Machine-learning estimates, not calculations

estimated r2SCAN+rVV10 run on HfMo2 (110) deposited on CsF (110) (remark: this method failed a lab check: work of separation) finished: separation work = 0.94 J/m2